ML estimates for possibly hypothetical materials (not calculations).

[ML-HSE06] K2TiTeSe2 in Cmcm, (132) surface, from the bulk band edges: ionization potential = 4.71 eV
[ML-HSE06] Li2Ta4O11 in C2/m, no. 12, (010) surface, from the bulk band edges: ionization potential = 8.30 eV
[ML-HSE06] Ba3Hf3Si2O13 in P4/mmm, (113) surface, from the bulk band edges: ionization potential = 6.80 eV
[ML-HSE06] calcium stannate (CaSnO3) in Pm-3m, no. 221, (111) surface, from the bulk band edges: ionization potential = 6.91 eV
[ML-r2SCAN] calcium metatantalate (CaTa2O6) in C2, no. 5, (001) surface, from the bulk band edges: ionization potential = 6.80 eV
[ML-HSE06] bismuth niobate (BiNbO4) in C2/c, no. 15, (010) surface, from the bulk band edges: ionization potential = 7.25 eV
[ML-HSE06] KFeSe2 in I-42d, no. 122, (116) surface, from the bulk band edges: ionization potential = 5.70 eV
[ML-HSE06] C20H28Na2O26Zn in C2/m, no. 12, (111) surface, from the bulk band edges: ionization potential = 6.57 eV
[ML-r2SCAN+rVV10] Ba2Ca2Sb2S in I4/mmm, no. 139, (112) surface, from the bulk band edges: ionization potential = 3.21 eV
[ML-HSE06] NiRuSbO6 in Cmmm, no. 65, (010) surface, from the bulk band edges: ionization potential = 8.13 eV
[ML-HSE06] C15H13N3O2S in P-1, no. 2, (102) surface, from the bulk band edges: ionization potential = 5.89 eV
[ML-r2SCAN+rVV10] GeClTe3 in R-3, (3-2-12) surface, from the bulk band edges: ionization potential = 5.32 eV
[ML-r2SCAN] Ag4TiO4 in P4_2/n, no. 86, (111) surface, from the bulk band edges: ionization potential = 5.72 eV
[ML-r2SCAN+rVV10] titanium trisulfide (TiS3) in P2_1/m, no. 11, (10-1) surface, from the bulk band edges: ionization potential = 5.35 eV
[ML-r2SCAN] Rb4CdF6 in R-3c, no. 167, (0001) surface, from the bulk band edges: ionization potential = 6.08 eV
[ML-HSE06] ordered Ba0.25Sr0.5Ca0.25Se in P2/m, no. 10, (121) surface, from the bulk band edges: ionization potential = 4.95 eV
[ML-r2SCAN+rVV10] β-K2SO4-type cesium tetrachlorozincate, (100) surface, from the bulk band edges: ionization potential = 6.58 eV
[ML-r2SCAN+rVV10] RbLiTeCl6 in P-1, (10-1) surface, from the bulk band edges: ionization potential = 6.94 eV
[ML-r2SCAN] Li6BaCd2O6 in R-3, no. 148, (0001) surface, from the bulk band edges: ionization potential = 3.81 eV
[ML-r2SCAN] Sr2ZrCuAuS5 in C2, no. 5, (210) surface, from the bulk band edges: ionization potential = 4.91 eV
[ML-HSE06] Al6Zn3PoBi4Te4Se13 in P-1, no. 2, (001) surface, from the bulk band edges: ionization potential = 5.77 eV
[ML-r2SCAN+U] CaGa2Ni3C2O11 in R-3, no. 148, (10-14) surface, from the bulk band edges: ionization potential = 6.68 eV
[ML-HSE06] LaAgOSe in Cmme, no. 67, (111) surface, from the bulk band edges: ionization potential = 4.88 eV
[ML-r2SCAN] Pb2Ta6O15(TeO3)2 in C2/m, no. 12, (20-1) surface, from the bulk band edges: ionization potential = 7.20 eV